ML-r²SCAN+U predicts that tetragonal GaMoO₄ (space group No. 109) has a B of 226 GPa.
ML-r²SCAN+rVV10 gives monoclinic C₄H₄N₂O₂ (space group No. 6) an energy separation to the next conduction band of 0.08 eV.
ML-DFT (r2SCAN) predicts that Zr6GaSn2 (space group P-62m) has a bulk modulus divided by modulus of rigidity of 1.85.
ML-r²SCAN+U predicts that monoclinic Sr₂MnWO₆ (space group No. 14) has a F_vib(298 K) of 23 meV per atom.
ML-DFT (r2SCAN) predicts that Sc2SnS4 (space group Pnma) has an electron DOS effective mass of 1.66 m0.
ML-DFT (r2SCAN) gives orthorhombic Sr₄Co₃W (space group No. 25) a B of 29 GPa.
ML-DFT (r2SCAN) gives monoclinic Ba₃TiGa₃Si₆N₁₄ (space group No. 5) a highest infrared-active longitudinal optical mode frequency of 1034 cm⁻¹.
ML-DFT (r2SCAN) gives monoclinic PbCrO₄ (space group No. 13) a rate of change of the band gap with pressure of -47 meV/GPa.
ML-r²SCAN+rVV10 gives orthorhombic Sr₂BiGaS₅(001) surface (space group No. 51) a filled surface-state level above Ev of 0.247 eV.
ML-DFT (r2SCAN) gives tetragonal Ba₃LaAg₈Au₄ (space group No. 119) an absorptive part ε2 of the complex permittivity for 633 nm light of 12.5.
ML-DFT (r2SCAN) predicts that monoclinic Cu₂ZnSiTeSe₃ (space group No. 8) has a max. longitudinal piezo coefficient d of 0.9 pC/N.
ML-DFT (r2SCAN) predicts that Mg3Cu4Al2 (space group C2/m) has a ħω of the lowest plasmon of 13.6 eV.
ML-r²SCAN+rVV10 predicts that hexagonal BaCa₃Si (space group No. 186) has a ratio of absorption cross-section to particle volume for a small sphere suspended in water at wavelengths of 700 to 1350 nm of 9.1 μm²/μm³.
ML-DFT (r2SCAN) gives orthorhombic TlCuFe₂Se₂S₂ (space group No. 37) a predicted smallest direct gap of 0.95 eV.
ML-r²SCAN+U predicts that Sr2Co(PO4)2 (space group P21/c) has a B of 73 GPa.
ML-DFT (r2SCAN) predicts that Ca2Mg3H10 (space group C2/m) has a rate of change of the band gap with pressure of 12 meV/GPa.